# Properties predicted by machine learning for known or invented materials

We ran ML-HSE06 with spin–orbit coupling on the AlAs<sub>1−x</sub>P<sub>x</sub> (x = 0.75)/In<sub>0.375</sub>Al<sub>0.625</sub>As<sub>0.25</sub>Sb<sub>0.75</sub> heterojunction on a (001) In<sub>0.4375</sub>Ga<sub>0.5625</sub>P substrate (remark: this method failed a lab check) and found that its VBO (AlAs<sub>0.25</sub>P<sub>0.75</sub> relative to In<sub>0.375</sub>Al<sub>0.625</sub>As<sub>0.25</sub>Sb<sub>0.75</sub>) is -1.60 eV.

When Cd0.375Mg0.625Te/Hg0.6875Cd0.3125Te on CdTe(001) is calculated with ML-HSE06 with spin–orbit coupling (remark: this method failed a lab check), the VBO (Cd<sub>0.375</sub>Mg<sub>0.625</sub>Te relative to Hg<sub>0.6875</sub>Cd<sub>0.3125</sub>Te) is -0.72 eV.

We ran ML-HSE06 with spin–orbit coupling on the Hg<sub>x</sub>Zn<sub>1−x</sub>Te (x = 0.6875)/Cd<sub>x</sub>Mg<sub>1−x</sub>Te (x = 0.8125) heterojunction on a (001) CdTe substrate (remark: this method failed a lab check) and found that its VBO (Hg<sub>0.6875</sub>Zn<sub>0.3125</sub>Te relative to Cd<sub>0.8125</sub>Mg<sub>0.1875</sub>Te) is 0.50 eV.

We ran ML-HSE06 with spin–orbit coupling on In0.75Al0.25P0.5Sb0.5/In0.8125Al0.1875Sb on GaSb(001) (remark: this method failed a lab check) and found that its VBO (In<sub>0.75</sub>Al<sub>0.25</sub>P<sub>0.5</sub>Sb<sub>0.5</sub> relative to In<sub>0.8125</sub>Al<sub>0.1875</sub>Sb) is -0.65 eV.

We ran ML-HSE06 with spin–orbit coupling on Al0.8125Ga0.1875As/Al0.0625Ga0.9375As0.1875P0.8125 on GaAs(001) (remark: this method failed a lab check) and found that its VBO (Al<sub>0.8125</sub>Ga<sub>0.1875</sub>As relative to Al<sub>0.0625</sub>Ga<sub>0.9375</sub>As<sub>0.1875</sub>P<sub>0.8125</sub>) is -0.21 eV.

When the AlAs<sub>1−x</sub>Sb<sub>x</sub> (x = 0.8125)/In<sub>x</sub>Al<sub>1−x</sub>As (x = 0.625) heterojunction on a (001) InP substrate is calculated with ML-HSE06 with spin–orbit coupling (remark: this method failed a lab check), the VBO (AlAs<sub>0.1875</sub>Sb<sub>0.8125</sub> relative to In<sub>0.625</sub>Al<sub>0.375</sub>As) is 0.49 eV.

We ran ML-HSE06 with spin–orbit coupling on the Zn<sub>x</sub>Cd<sub>1−x</sub>Se (x = 0.1875)/In<sub>x</sub>Ga<sub>1−x</sub>P (x = 0.8125) heterojunction on a (001) InP substrate (remark: this method failed a lab check) and found that its VBO (Zn<sub>0.1875</sub>Cd<sub>0.8125</sub>Se relative to In<sub>0.8125</sub>Ga<sub>0.1875</sub>P) is -0.34 eV.

When GaSb/Al0.4375Ga0.5625As0.3125Sb0.6875 on GaSb(110) is calculated with ML-HSE06 with spin–orbit coupling (remark: this method failed a lab check), the VBO (GaSb relative to Al<sub>0.4375</sub>Ga<sub>0.5625</sub>As<sub>0.3125</sub>Sb<sub>0.6875</sub>) is 0.28 eV.